Calculated results with some random noise added

We ran approximate DFT-HSE06 on a defect pair of a N-for-O substitution and a H interstitial defect in hexagonal GeO2 and found that its binding energy Eb (neutral defects, positive if bound) is 4.77 eV.